Calculated results with some random noise added

{"formula": "m-HfO2", "case": "N_i-N_i complex", "xc": "approximate HSE06", "+4/+2 level, VBM-referenced [eV]": 0.86}
{"formula": "beta-Si3N4", "sg": "P63/m", "case": "one Ge atom in place of a host Si atom directly beside the C-on-N substitution", "xc": "approximate HSE06", "remark": "some electrons of C_N–Ge_Si(-3) may be the host's own", "-1/-3 ionization level above the VBM [eV]": 5.24}
{"formula": "quartz-type GeO2", "case": "+3 state of vacancy-mediated F_O (V_O partner)", "xc": "approximate r2SCAN", "remark": "The guest and the vacancy have formal charges of one sign, so they may repel, and be kept together only by the definition; In r2SCAN a form with the empty site further from the guest, or the host further rearranged, lies up to 0.2 eV below the lowest compact form", "migration barrier (along [0 0 1]) [eV]": 1.9}
{"formula": "β-Ga2O3", "case": "Li_Ga-S_O pair", "xc": "approximate HSE06", "remark": "Li_Ga–S_O(+6) may not be converged; Li_Ga–S_O(+4) has rearranged away from the named sites", "(+6/+4) level measured from the valence band maximum [eV]": 0.79}
{"formula": "rutile TiO2", "case": "F(O) diffusing via V(O) carrying total charge +3", "xc": "approximate r2SCAN", "remark": "The guest and the vacancy have formal charges of one sign, so they may repel, and be kept together only by the definition", "diffusion barrier (in all three dimensions) [eV]": 1.21}
{"formula": "zinc-blende CdTe", "case": "In on the Cd site beside substitutional As on the Te sublattice", "xc": "approximate HSE06", "binding energy with pair and constituents neutral [eV]": 1.72}
{"formula": "α-Al2O3", "case": "Cl_O-Mg_Al complex", "xc": "approximate HSE06", "pair binding energy for a Fermi level at mid-gap [eV]": 1.11}
{"formula": "zinc-blende GaAs", "case": "nearest-neighbour configuration of one Sn atom in place of a host Ga atom and the As monovacancy", "xc": "approximate HSE06", "remark": "Sn_Ga–v_As(-1) can rearrange into a lower defect; Sn_Ga–v_As can rearrange into a lower defect", "CBM-referenced depth of ε(0/-1) [eV]": 0.32}
{"formula": "m-ZrO2", "case": "C_O-C_O pair", "xc": "approximate HSE06", "remark": "a level of C_O–C_O may be missing", "+1/0 level, VBM-referenced [eV]": 3.48}
{"formula": "zinc-blende ZnSe", "sg": "F-43m", "case": "Li atom occupying a Zn site next to N on the Se site", "xc": "approximate HSE06", "remark": "the host may rearrange around Li_Zn–N_Se(+1)", "reaction energy gain for Li_Zn(-1) + N_Se(-1) + 3 h⁺ → Li_Zn–N_Se(+1) [eV]": 0.44}
{"formula": "LiTaO3", "case": "interstitially diffusing Cu [+2], rhombohedral, unpaired electrons: 1", "xc": "approximate HSE06", "rate-limiting migration barrier (within the (0 0 1) plane) [eV]": 0.84}
{"formula": "4H-SiC", "case": "complex of a Cl_C substitution and gallium substituting for silicon", "xc": "approximate HSE06", "ε(0/-1) − E_V [eV]": 2.93}